Cu2PS3 (space group P212121) by ML-DFT (r2SCAN) => electron density-of-states effective mass 2.8 mₑ
Ba₅Te₄Se (space group No. 139) by ML-r2SCAN+rVV10 => elastic constant C44 7.5 GPa